A fitted model's guesses (not simulated directly)

Calculations on the (11-20) surface of Sr4RuO6 (R-3c) with ML-DFT (r2SCAN) yield a r2SCAN-calculated hydrogen adsorption energy ΔE_H of -0.6 eV.

Calculations on the (10-11) surface of Mg2Si2Te3 (R-3m) with ML-RPBE yield a RPBE ΔE<sub>ads</sub>(*O) of -0.7 eV.